Approximate values from a learned model for possibly hypothetical materials (not simulated directly)

When ErRhPt2Ga4 in R-3m is calculated with ML-r2SCAN, the plasma energy ħω_p is 4.9 eV.